# Output of a DFT surrogate for possibly hypothetical materials (not simulated directly)

With ML-DFT (r2SCAN), we obtain for Bi2 Cu1 O4 (P4/ncc) a m_h* of 5.5 m₀.

Calculations on C30H38O6 (P-1) with ML-r²SCAN+rVV10 yield a m_h* of 10.7 m₀.

Calculations on Cd1 Cs1 F6 Ga1 (Imma) with ML-DFT (r2SCAN) yield a m_h* of 2.80 m₀.

With ML-DFT (r2SCAN), we obtain for Mg6 O13 Ta1 V1 Zn2 (Pm) a m_h* of 2.93 m₀.